At the ML-r2SCAN+rVV10 level, triclinic C20H24N2O10 (space group P-1, no. 2) shows a mean electron mass of 6 m_e.
According to ML-DFT-HSE06, Nd at the Na position (Nd_Na) in monoclinic Na3AlP2 (space group P21/c, no. 14) (remark: further charges may be stable; 4f levels left out) has a transition level above valence band (+1/0) of 1.9 eV.